Approximate values from a learned model:

| compound | space group | system | functional | remark | result |
|---|---|---|---|---|---|
| CuZn(110)/brookite-type TiO2(001) interface | - | - | ML-r2SCAN+rVV10 with HSE06 band edges | - | electron barrier 0.5 eV |
| Li2Ag2IrO4 | #87 | - | ML-r²SCAN | - | hole mass 3 m_e |
| cesium thorate (Cs2ThO3) | #12 | - | ML-r²SCAN | - | mean lattice thermal conductivity with one isotope of each element at 300 K by the Boltzmann equation in r2SCAN 1.8 W/(m K) |
| MgMoO4 | C2/m | - | ML-HSE | - | electronic permittivity 3.0 |
| vanadium dioxyfluoride (VO2F) | #12 | - | ML-r2SCAN+rVV10 | - | estimated band gap 2.0 eV |
| Be5O5H | #8 | - | ML-r²SCAN | - | electronic permittivity 2.9 |
| NdTeI | Pca21 | (010) surface | ML-r2SCAN+rVV10 | 4f levels left out | ionization potential 5.8 eV |
| Mg2NF | #141 | vanadium replacing magnesium | ML-DD-RSH-CAM | further charges may be stable | transition level above valence band (+1/0) 3.2 eV |
| MgSe0.8125Te0.1875/In0.4375Al0.4375Ga0.125As0.3125P0.6875 on ZnTe(001) | - | - | ML-HSE06 with spin–orbit coupling | this method failed a lab check | hole barrier from the first layer into the second -1.1 eV |
| PrAgGe | #186 | - | ML-r²SCAN | - | plasma frequency 1.5 eV |
| I4/mmm Sr4P2O(001) on P4/nmm BaHI(001) | - | - | ML-r2SCAN+rVV10 | this method failed a lab check | work of separation 0.3 J/m² |
| a-SiO2/a-HfO2 interface with Sr–Ga oxide interlayer (cation ratio 75:25) | - | - | ML-r²SCAN | a learned potential made the glass; this method failed a lab check; the HfO2 is largely crystalline | threshold shift -0.89 V |
| Al3GeSeS | #156 | - | ML-r²SCAN | - | shear modulus 17 GPa |
| NiIn4C2 | #6 | (12-1) surface plane | ML-DFT-LDA | - | work function 4.3 eV |
| Cu2PuAmO6 | Cm | - | ML-HSE | - | estimated band gap 1.3 eV |
| hexagonal Pt2B(0001)/rhombohedral Ni3S2(10-11) stack | - | - | ML-r2SCAN+rVV10 | this method failed a lab check | work of separation 2.2 J/m² |